- zinc rubidium hydride Zn₃Rb₂H₈ (space group C2/m, #12): ML-r2SCAN+rVV10 electron effective mass 0.55 m₀